Within ML-DFT-r2SCAN, Hf3Pt12In in C222 is found to have a bulk modulus of 239 GPa.

Within ML-DFT-r2SCAN, Ni3Si2 in P2_1/m is found to have a bulk modulus of 197 GPa.

Ce10Si3Ni10Sn2 in P1 was studied in ML-DFT-r2SCAN, where its bulk modulus equals 78 GPa.

HfNb2Co9 in R-3m was studied in ML-DFT-r2SCAN, where its bulk modulus equals 193 GPa.

Sr2Zn2W3Se3O16 in P-3m1 was studied in ML-r2SCAN+rVV10, where its bulk modulus equals 74 GPa.

Within ML-DFT-r2SCAN, Al7V14ZnO5 in P2/m is found to have a bulk modulus of 143 GPa.

Cu2La2O5 in Pna21 was studied in ML-r2SCAN+U+rVV10, where its bulk modulus equals 122 GPa.

Within ML-r2SCAN+rVV10, MnMo17S36 in Amm2 is found to have a bulk modulus of 55 GPa.